Neural-network predictions for materials that may not exist (not calculations):

rhombohedral Co<sub>9</sub>Si<sub>4</sub>Pd<sub>8</sub>O<sub>3</sub> [R-3m, no. 166] by ML-DFT (r2SCAN) → negative ratio of transverse to axial strain 0.347
tetragonal Li<sub>2</sub>ZnP<sub>2</sub>O<sub>7</sub> [P4<sub>2</sub>/mnm, no. 136] by ML-r²SCAN shifted to the HSE06 gap → refractive index n (λ → ∞) 1.572
tetragonal Ti<sub>2</sub>VIr<sub>2</sub>PtGa<sub>2</sub> [P-4m2, no. 115] by ML-DFT (r2SCAN) → N(E<sub>F</sub>) including spin-orbit coupling 0.183 per eV per atom
cubic lutetium polonide [Fm-3m, no. 225] by ML-r²SCAN+rVV10 → mean imaginary part of the interband dielectric function from 800 to 2500 nm 8.0
CdGa2SnAs4 [I-42m], As vacancy, in the growth that favours it most by ML-r²SCAN with HSE06 band edges (remark: further charges may be stable) → E<sub>form</sub> at the VBM (q = +2) 1.98 eV
orthorhombic Y<sub>3</sub>MnS [Cmcm, no. 63] by ML-r²SCAN+rVV10 → B/G ratio 1.71
Mo(110) on a Ta<sub>2</sub>N(10-10) substrate by ML-r²SCAN+rVV10 → junction contact potential 0.47 eV
cubic Cs<sub>2</sub>KPuF<sub>6</sub> [Fm-3m, no. 225] by ML-hybrid DFT (HSE06) → predicted minimum direct band gap 3.38 eV